Approximate values from a learned model for materials that may not exist (not simulated directly)

We ran ML-r2SCAN on CdH4N6O3 (space group No. 2) and found that its bandgap (r2SCAN, SOC not included) is 4.04 eV.
When ordered GaAs0.8P0.2 (space group No. 20) is calculated with ML-r2SCAN, the bandgap (r2SCAN, SOC not included) is 1.29 eV.